According to ML-r2SCAN+rVV10, the Ta<sub>2</sub>Te<sub>3</sub> homobilayer (remark: this method failed a lab check) has a W<sub>sep</sub> of 0.352 J/m². At the ML-r2SCAN+rVV10 level, the BiSe<sub>2</sub>O<sub>5</sub>(OH) homobilayer (remark: this method failed a lab check) shows a W<sub>sep</sub> of 0.300 J/m². At the ML-r2SCAN+rVV10 level, the Ta<sub>2</sub>SbS<sub>4</sub> homobilayer (remark: this method failed a lab check) shows a W<sub>sep</sub> of 0.373 J/m². At the ML-r2SCAN+rVV10 level, the NaW<sub>2</sub>O<sub>2</sub>Br<sub>6</sub> homobilayer (remark: this method failed a lab check) shows a W<sub>sep</sub> of 0.242 J/m².